# Estimates from a network trained on simulations for known or invented materials (not calculations)

[ML-r²SCAN] NbS contact to 6H-SiC(0001): interface energy per unit area = 1.61 J m-2
[ML-r²SCAN] Mn2InAu (P4/mmm): modulus of rigidity = 40.6 GPa
[ML-r²SCAN] Mg2InGa3 (C2/c): formation energy from the elements = -0.03 eV per atom
[ML-r²SCAN] CsKSeBr6 (P-1): bulk modulus K = 9.7 GPa